Estimated by a model fitted to DFT

{"formula": "monoclinic HfO2", "case": "Mg_Hf-O_i complex", "xc": "ML-predicted HSE06", "fixed-charge binding energy (q = -4) [eV]": -0.52}
{"formula": "α-quartz SiO2", "case": "Si monovacancy and Al at a site normally held by Si on neighbouring sites", "xc": "ML-predicted HSE06", "association energy for Al_Si(-1) + v_Si(0) → Al_Si–v_Si(-1) [eV]": 0.98}
{"formula": "wurtzite AlN", "case": "S on N's site next to Y on Al's site", "xc": "ML-HSE06", "Fermi-level-dependent binding energy at the valence band's top [eV]": -0.2}
{"formula": "diamond cubic Si", "sg": "Fd-3m", "case": "Co_i-Cu_i pair", "xc": "ML-predicted HSE06", "binding energy for all-neutral constituents [eV]": 0.64}